| compound | symmetry | system | theory | remark | result |
|---|---|---|---|---|---|
| glassy Ge42Si7Sb4S39Te8 | - | - | an ML model of a learned potential | - | density 3.7 g cm⁻³ |
| monoclinic Mg13Zn22Ag14Pd2 | No. 12 | - | ML-r2SCAN meta-GGA | - | estimated band gap Eg 0.0 eV |
| largely disordered ScV on amorphous ZrO2 with 2 O/nm² between them | - | - | ML-r2SCAN meta-GGA | a learned potential made the glass | unrelaxed interfacial separation energy per unit area 4.9 J/m² |
| YScO3/Ba0.5Ca0.5Zr0.25Hf0.75O3 on SrZr0.5Hf0.5O3(001) | - | - | an ML model of a dielectric-dependent hybrid+SOC | this method failed a lab check | valence band offset Ev(YScO3) − Ev(Ba0.5Ca0.5Zr0.25Hf0.75O3) 0.6 eV |
| Ru(0001)–MgAl2O4(001) interface | - | - | ML-r2SCAN+rVV10 with HSE06 band edges | - | φBn 3.3 eV |
| monoclinic Cu3MnMgO5 | No. 8 | - | ML-r2SCAN+U | - | formation energy -1.5 eV/atom |
| Ti4ZnN2 | Cmcm | (130) surface | ML-RPBE | - | O adsorption energy (RPBE) -2.7 eV |
| cubic C12H8P8 | No. 220 | - | ML-r2SCAN+rVV10 | - | effective mass (holes) 2.8 mₑ |